Properties predicted by machine learning for known or invented materials (not first-principles results)

ML-r²SCAN gives a dilute Ti solute in Ga (Im-3m) a heat of solution from its element of -1.10 eV.